ML-DFT (r2SCAN) predicts that KLaGe (space group Pnma) has a bulk modulus B0 of 25.8 GPa.

ML-r²SCAN+rVV10 predicts that C8H13N3O5 (space group P21) has a bulk modulus B0 of 17.9 GPa.